Within ML-DFT (r2SCAN), triclinic Zn₄CdHgSe₆ (space group #1) is found to have a predicted least direct gap of 1.20 eV. orthorhombic Pd₂Ni₅Pt₂ (space group #64) was studied in ML-DFT (r2SCAN), where its interband ε2 (1.25 eV) equals 40.1. Within ML-r2SCAN+rVV10 and r2SCAN, tetragonal Tl₂CdSnS₄ (space group #121) is found to have a strongest infrared line's intensity of 737 km/mol. tetragonal SrY₂P₂ (space group #127) was studied in ML-DFT (r2SCAN), where its net magnetic moment equals 0.003 μB per atom.